glassy (Ga2O3)0.258(GeO2)0.465(SiO2)0.277 was studied in ML-r²SCAN+rVV10 (remark: a learned potential made the glass), where its density ρ equals 3.9 g/cm³.
amorphous Si83Al12Ti5 oxide was studied in ML-r²SCAN+rVV10 (remark: a learned potential made the glass), where its density ρ equals 2.3 g/cm³.
amorphous Zr84Sr16 oxide was studied in ML-r²SCAN+rVV10 (remark: a learned potential made the glass), where its density ρ equals 5.3 g/cm³.
glassy (In2O3)0.429(SiO2)0.314(ZnO)0.157(SnO2)0.1 was studied in ML-r²SCAN+rVV10 (remark: a learned potential made the glass), where its density ρ equals 5.8 g/cm³.
amorphous Si86Al14 oxynitride with 23% N was studied in ML-r²SCAN+rVV10 (remark: a learned potential made the glass), where its density ρ equals 2.5 g/cm³.
Within ML-r²SCAN+rVV10, glassy (Al2O3)0.307(ZrO2)0.431(SiO2)0.261 (remark: a learned potential made the glass) is found to have a density ρ of 3.8 g/cm³.
amorphous Sn61Zn30W9 oxide was studied in ML-r²SCAN+rVV10 (remark: a learned potential made the glass), where its density ρ equals 6.5 g/cm³.
Within ML-r²SCAN+rVV10, glassy (Al2O3)0.538(B2O3)0.385(GeO2)0.077 (remark: a learned potential made the glass) is found to have a density ρ of 2.8 g/cm³.
glassy (Y2O3)0.73(B2O3)0.27 was studied in ML-r²SCAN+rVV10 (remark: a learned potential made the glass), where its density ρ equals 4.6 g/cm³.
melt-quenched amorphous Fe84Hf2Si10B4 (at.%) was studied in ML-r²SCAN (remark: a learned potential made the glass), where its density ρ equals 7.5 g/cm³.
Within ML-r²SCAN+rVV10, glassy Al0.83Si0.17O0.983N0.401 (remark: a learned potential made the glass) is found to have a density ρ of 3.1 g/cm³.
glassy Ti38Ga20S42 (at.%) was studied in ML-r²SCAN+rVV10 (remark: a learned potential made the glass), where its density ρ equals 4.1 g/cm³.
Within ML-r²SCAN+rVV10, glassy (SiO2)0.85(ZnO)0.114(B2O3)0.036 (remark: a learned potential made the glass) is found to have a density ρ of 2.4 g/cm³.
Within ML-r²SCAN+rVV10, glassy (BaO)0.663(Nb2O5)0.19(SiO2)0.11(La2O3)0.037 (remark: a learned potential made the glass) is found to have a density ρ of 5.0 g/cm³.
Within ML-r²SCAN+rVV10, glassy (BaO)0.86(MgO)0.14 (remark: a learned potential made the glass) is found to have a density ρ of 5.3 g/cm³.
amorphous Mo78Ca16Ta6 oxynitride with 71% N was studied in ML-r²SCAN+rVV10 (remark: a learned potential made the glass), where its density ρ equals 5.8 g/cm³.
glassy (BaO)0.62(HfO2)0.38 was studied in ML-r²SCAN+rVV10 (remark: a learned potential made the glass), where its density ρ equals 6.6 g/cm³.
melt-quenched amorphous Fe61Al15Si24 (at.%) was studied in ML-r²SCAN (remark: a learned potential made the glass), where its density ρ equals 6.1 g/cm³.
Within ML-r²SCAN+rVV10, glassy (Nb2O5)0.621(SiO2)0.276(La2O3)0.103 (remark: a learned potential made the glass) is found to have a density ρ of 4.3 g/cm³.
amorphous Hf57B43 oxide was studied in ML-r²SCAN+rVV10 (remark: a learned potential made the glass), where its density ρ equals 6.8 g/cm³.
glassy W23Ni15B62 (at.%) was studied in ML-r²SCAN (remark: a learned potential made the glass), where its density ρ equals 10.4 g/cm³.
Within ML-r²SCAN+rVV10, amorphous In69Si16Nb15 oxide (remark: a learned potential made the glass) is found to have a density ρ of 5.8 g/cm³.
Within ML-r²SCAN, amorphous Ti63Co21Nb16 (remark: a learned potential made the glass) is found to have a density ρ of 6.1 g/cm³.
melt-quenched amorphous Pd42Zr26Nb4B28 (at.%) was studied in ML-r²SCAN (remark: a learned potential made the glass), where its density ρ equals 8.4 g/cm³.